Estimates, from a fitted model

# ML-estimated band gap [eV]; ML-estimated bulk modulus B [GPa]; ML-estimated highest phonon frequency [cm^-1]; ML-estimated room-temperature thermal conductivity [W/mK]; ML-estimated average atomic volume [Å³ per atom]
Zn0.92Mg0.08O: 3.42 140 583 15.3 12.07
SnBiSF2: 1.65 38 397 0.93 20.9
NaBiSeO: 1.09 49 453 0.92 20.6
CdSbTe2Br: 1.36 28 178 0.51 30.9
LiAl3H4S4: 4.23 22 1907 4.26 17.86
In0.59Ga1.41HgSe4: 1.84 38 266 0.97 26.1
CoP0.6Sb2.4: 0.28 110 343 9.0 21.2
caesium metaphosphate: 7.29 24 1154 1.53 18.75
Li1.9K0.1O: 6.69 74 592 7.5 8.93
Mn0.18Zn0.82Ga2Se4: 2.41 47 271 2.93 24.1
Bi0.59Dy0.41VO4: 2.60 110 896 2.06 13.79
BCd2Cl2NaO3: 4.44 35 1301 1.93 18.46
As0.8B6P0.2: 3.33 160 1049 47.8 9.21
CdInSbSe: 0.63 48 194 3.35 31.1
AlCdInSe4: 2.41 38 355 1.47 26.9
BiSnNO4 [Pnma]: 2.61 73 1060 1.92 14.30
BaInCuS3: 2.24 51 322 0.86 23.4
Bi2ClHO2: 2.55 44 1578 0.97 17.31
WO0.15S0.85Se: 1.74 58 524 20.5 18.85
Cs1.97Mn0.03NaTiF6: 3.09 37 528 1.15 17.17
Mn0.42Ti0.58O2 [P42/mnm]: 1.70 200 789 6.1 9.99
Nd3Si2Se8Br: 2.14 48 457 0.67 25.6
MgH1.92F0.08: 4.97 55 1506 7.8 10.00
SrBiO2F: 3.44 57 606 1.55 16.86